Estimates, from a fitted model

# ML-estimated shear modulus [GPa]; ML-estimated formation energy [eV/at.]; ML-estimated T_m [kelvin]
SrC (strontium monocarbide): 16.0 -0.17 1492
EuF₁.₈O₀.₂: 34.5 -4.0 1653
Na0.92Li0.08AsSe2: 11.1 -0.61 692
Dy₃SbO₃: 44.0 -3.1 2147
Ir₁₃Hf₉: 91 -0.9 2591
Ti₃Si₀.₂₃Ge₀.₇₇C₂: 133 -0.9 2466
SbS: 15.5 -0.27 866
HgS0.6Te0.4: 15.0 -0.19 987
P-6m2 MoC: 252 -0.21 2888
Cs₃Ba₃HgF₁₀: 14.7 -3.3 1087
Na2ZnSiS4: 16.3 -1.2 1147
Ru2Nb: 92 -0.15 2174
CaCd₂: 22.3 -0.32 972
NaB6: 84 -0.16 1935
P63/mmc Zr3SiC2: 123 -1.0 2755
Eu₁.₈Bi₀.₄₉₇₅Mg₁.₂Sb₁.₄₉₂₅Te₀.₀₁: 25.5 -1.0 1472